Rough figures, taken from calculations and perturbed at random

approximate DFT-HSE06 gives the Ga<sub>Al</sub>–C<sub>Al</sub> complex in sapphire (Al<sub>2</sub>O<sub>3</sub>) a transition level above valence band (+2/+1) of 1.41 eV. approximate DFT-HSE06 predicts that the O<sub>i</sub>–Si<sub>La</sub> complex in A-type La<sub>2</sub>O<sub>3</sub> has a transition level above valence band (+3/+2) of -0.13 eV.